Estimated by a model fitted to DFT

Crystal  Theory  Remark  Result
C2/c Y2MoO6(010) on P-4m2 Ga2AsP(112) [zincblende (110)]  surrogate r²SCAN+rVV10  -  work of separation (WoS) 1.2 J/m²
film of YSb(100) on TbHg(111)  surrogate r²SCAN+rVV10  -  work of separation (WoS) 1.5 J/m²
Pnma Cr3C2(001) on Cmce CoGe2(111)  surrogate r²SCAN+rVV10  -  work of separation (WoS) 3.7 J/m²
film of CuAl2(110) on TlAgTe(001)  surrogate r²SCAN+rVV10  this method failed a lab check: work of separation  work of separation (WoS) 1.2 J/m²
film of Co2B(101) on Ag(110)  surrogate r²SCAN+rVV10  -  work of separation (WoS) 2.4 J/m²
film of KErS2(10-14) on BaSnO3(100)  surrogate r²SCAN+rVV10  -  work of separation (WoS) 1.7 J/m²
film of ScPd3(111) on Os(10-11)  surrogate r²SCAN+rVV10  -  work of separation (WoS) 4.7 J/m²
film of ErSb(100) on RuAl(100)  surrogate r²SCAN+rVV10  -  work of separation (WoS) 3.9 J/m²
W(110) bonded to ZrSi(210)  surrogate r²SCAN+rVV10  this method has passed no lab check, and failed one on pairs that react  interfacial cleavage energy 4.1 J/m²
film of TaC(100) on V2O5(001)  surrogate r²SCAN+rVV10  this method failed a lab check: work of separation  work of separation (WoS) 1.4 J/m²
Fm-3m Co(110) on Pbcn Mo2C(010)  surrogate r²SCAN+rVV10  -  work of separation (WoS) 4.1 J/m²
Im-3m Fe(110) on Fm-3m Au(110)  surrogate r²SCAN+rVV10  -  work of separation (WoS) 3.5 J/m²
I4mm BaSrTi2O6(100) [perovskite (110)] on Pnma CaTiO3(001)  surrogate r²SCAN+rVV10  -  work of separation (WoS) 1.3 J/m²
Nb(110) on BaO(110) (rock salt structure)  surrogate r²SCAN+rVV10  this method failed a lab check: a work of adhesion's change between two substrates  interfacial cleavage energy 1.7 J/m²
film of Pd(110) on NaRhO2(10-14)  surrogate r²SCAN+rVV10  this method failed a lab check: work of separation  work of separation (WoS) 1.8 J/m²
film of Ni(100) on Al(100)  surrogate r²SCAN+rVV10  -  work of separation (WoS) 4.8 J/m²
film of ZrW2(111) on TmIn3(100)  surrogate r²SCAN+rVV10  -  work of separation (WoS) 3.7 J/m²
film of SiC2N4(110) on cubic LaAlO3(110)  surrogate r²SCAN+rVV10  -  work of separation (WoS) 1.2 J/m²
film of Pd2B(110) on YPtSb(110)  surrogate r²SCAN+rVV10  this method failed a lab check: work of separation  work of separation (WoS) 2.2 J/m²
film of SnO2(100) on MoSe2(0001)  surrogate r²SCAN+rVV10  -  work of separation (WoS) 0.3 J/m²
film of RuO2(101) on Mg2PN3(100)  surrogate r²SCAN+rVV10  this method failed a lab check: work of separation  work of separation (WoS) 2.5 J/m²
film of Zn(10-10) on tetragonal MoO2(100)  surrogate r²SCAN+rVV10  -  work of separation (WoS) 1.1 J/m²
film of PaN(100) on NbSe3(001)  surrogate r²SCAN+rVV10  -  work of separation (WoS) 2.3 J/m²
CuPd(110) bonded to VB(111)  surrogate r²SCAN+rVV10  this method has passed no lab check, and failed one on pairs that react  interfacial cleavage energy 4.1 J/m²